Surrogate-model predictions

YRh2(111)/ZnO2H2(001) junction by estimated r²SCAN+rVV10 (remark: this method failed a lab check: work of separation) → work of separation 2.32 J/m²
PrB6(111)/Fe3O4(111) junction by estimated r²SCAN+rVV10 → work of separation 2.52 J/m²